Estimated by a model fitted to DFT

* 4H-SiC [P63mc], N on Si's site next to interstitial F: ML-predicted DFT-HSE06 (remark: shallow levels aren't counted) (1-/2-) CTL above the VBM 2.87 eV
* 3C-GaP, Ti atom occupying a Ga lattice site paired with a P monovacancy: surrogate DFT-HSE06 (remark: shallow levels aren't counted) (1+/0) CTL above the VBM 0.74 eV
* ferroelectric orthorhombic HfO<sub>2</sub>, P atom occupying an O lattice site paired with an Y atom occupying a Hf lattice site: estimated DFT-HSE06 (remark: shallow levels aren't counted) (2+/0) CTL above the VBM 2.59 eV
* low quartz (SiO<sub>2</sub>), F atom occupying an O lattice site paired with a Fe atom occupying a Si lattice site: ML-predicted DFT-HSE06 (remark: shallow levels aren't counted) (0/2-) CTL above the VBM 6.44 eV
* alpha-Al<sub>2</sub>O<sub>3</sub>, Sb atom occupying an Al lattice site paired with a Si atom occupying an Al lattice site: ML-estimated DFT-HSE06 (remark: shallow levels aren't counted) (3+/1+) CTL above the VBM 4.09 eV
* baddeleyite (ZrO<sub>2</sub>), Al atom occupying a Zr lattice site paired with a Sb atom occupying a Zr lattice site: surrogate DFT-HSE06 (remark: shallow levels aren't counted) (0/2-) CTL above the VBM 3.69 eV
* BN [F-43m], Si on B's site next to interstitial Cu: ML-predicted DFT-HSE06 (remark: shallow levels aren't counted) (2+/0) CTL above the VBM 3.64 eV
* diamond cubic Si [Fd-3m], interstitial F next to interstitial Na: estimated DFT-HSE06 (remark: shallow levels aren't counted) (2+/0) CTL above the VBM 0.32 eV
* zinc-blende GaAs [F-43m], Mn on Ga's site next to W on Ga's site: surrogate DFT-HSE06 (remark: shallow levels aren't counted) (0/1-) CTL above the VBM 1.14 eV
* cubic Sc2O3 [Ia-3], Re on Sc's site next to Ti on Sc's site: ML-predicted DFT-HSE06 (remark: shallow levels aren't counted) (2-/3-) CTL above the VBM 5.6 eV
* C [Fd-3m], Cl on a lattice site paired with N on a lattice site: surrogate DFT-HSE06 (remark: shallow levels aren't counted) (0/1-) CTL above the VBM 4.46 eV
* cubic Y2O3 [Ia-3], In on Y's site next to Mn on Y's site: estimated DFT-HSE06 (remark: shallow levels aren't counted) (1+/0) CTL above the VBM 1.76 eV